- Mg₄ZnSe₅ (space group #160), substitutional Li impurity at the Zn site: an ML model of the study of a defect (r2SCAN+rVV10, against HSE06's band edges, with one trapped carrier's self-interaction removed) (remark: further charges may be stable) ΔHf of the defect at EF = E_VBM + Eg/2 in its most favorable growth limit 0.14 eV
- PbHfS3 (space group P21/c), interstitial H, in the growth that favours it most: ML-r2SCAN+rVV10 with HSE06 band edges (remark: further charges may be stable) E_form (EF at midgap) 1.11 eV
- monoclinic barium disilicate, substitutional As impurity at the Si site, in the growth that favours it most: ML-r2SCAN with HSE06 band edges (remark: further charges may be stable) E_form (EF at midgap) 1.40 eV
- Tl₃OCl (space group #194), substitutional Y impurity at the O site, in the growth that favours it most: ML-r2SCAN+rVV10 with HSE06 band edges (remark: further charges may be stable) E_form (EF at midgap) 4.33 eV